Estimates, from a fitted model

Each compound, then its ML-estimated E_g [electron volts]
ErBiAs2S8, 1.5
KNi4V3O12, 2.1
Y1.88Cd0.12Si2O7, 6.7
Eu2NdNbO6, 1.9
Se0.95Te0.05, 1.7
LiH3Ba3O3, 3.5
Cu2Zn0.76Cd0.24SnS4, 1.5
Cs4SeS4, 2.1